Read every value below as a machine-learned estimate of what the stated method would give, not as a calculation or measurement. Some random noise has been added.

The ML-estimated HSE06 prediction for the pair binding energy (energy of the isolated neutral defects minus that of the neutral pair) of monolayer WS2 with substitutional Y on the W site sitting right next to an extra vanadium atom on the monolayer is about 2.8 eV.
Estimated pair binding strength (energy by which the neutral pair lies below its separate neutral constituents) for the first-neighbour pair formed by a single Zr interstitial and an interstitial Ni atom in bulk 2H-WS2 (ML-estimated HSE06): 0.5 eV.
In the ML-estimated HSE06 description of Ga occupying one La site directly beside an extra Na atom between lattice sites in hexagonal La2O3 (remark: all defects neutral), the pairwise binding energy is 1.52 eV.
The table lists the ML-estimated HSE06 neutral-state binding energy for an extra Au atom between lattice sites and one Co atom in an interstitial position on neighbouring sites in diamond as about 3.7 eV.
For the first-neighbour pair formed by an interstitial Cl atom and one H atom in an interstitial position in SiC (P63mc), the pair dissociation energy (energy needed to split the neutral pair into isolated neutral defects) at the ML-estimated HSE06 level of theory is 3.3 eV.
In the ML-estimated HSE06 description of one Mo atom in place of a host Cd atom with In on the Cd sublattice as its nearest neighbour in CdTe (F-43m), the association energy (energy released on pairing, with all species neutral) is about 0.2 eV.
